Estimated by a model fitted to DFT

| Crystal | Space group | Case | Theory | Remark | Result |
|---|---|---|---|---|---|
| alpha-Al2O3 | R-3c | Sr on Al's site next to interstitial vanadium (V, which isn't a vacancy) | surrogate HSE06 hybrid DFT | shallow levels aren't counted | acceptor level (0/1-) above Ev 6.63 eV |
| bulk hexagonal BN | - | Ti on B's site next to interstitial H | ML-estimated HSE06 | shallow levels aren't counted | E(+2/+1) − E_VBM 1.42 eV |
| polar orthorhombic HfO2 | - | nearest-neighbor pair of an O atom at an interstitial site and B at a Hf site | ML-estimated HSE06 | shallow levels aren't counted | ε(+1/0) − E_V 1.42 eV |
| α-quartz SiO2 | P3221 | P on Si's site next to interstitial vanadium (V, which isn't a vacancy) | ML-HSE06 | shallow levels aren't counted | charge-state transition level (2+/+) referenced to the VBM 3.28 eV |
| diamond cubic Si | Fd-3m | Ni_i defect as a nearest neighbour of an interstitial Fe atom | ML-predicted HSE06 | shallow levels aren't counted | +1/0 ionization level above the VBM 0.74 eV |
| β-Ga2O3 | - | W on the Ga site beside In replacing a Ga atom | estimated HSE06 | shallow levels aren't counted | position of the +1/0 level above the VBM 3.54 eV |
| hafnon (HfSiO4) | - | Mg on Si's site next to Zr on Hf's site | ML-predicted HSE06 | shallow levels aren't counted | ε(-2/-3) referenced to the valence band edge 7.01 eV |
| rhombohedral LaAlO3 | - | complex of substitutional Ga on the La sublattice and Mn replacing a La atom | ML-estimated HSE06 | shallow levels aren't counted | ε(+2/+1) − E_V 0.45 eV |